A fitted model's guesses for possibly hypothetical materials

According to an ML model of the study of adsorption in HSE06+D4 (starting from r²SCAN's structures), the (10-10) face of hexagonal Hf6FeSb2 (hafnium iron antimonide) (P-62m) has an E_ads(H) from HSE06+D4 of -1.54 eV.